Estimates from a network trained on simulations (not first-principles results):

At the ML-r²SCAN level, LaMg5Ag2Pd2Pt2 in P-6 shows a Drude plasma frequency of 4.40 eV.
According to ML-r²SCAN, Ca2LaAl6Zn6Pt in Pm, no. 6 has a Drude plasma frequency of 3.69 eV.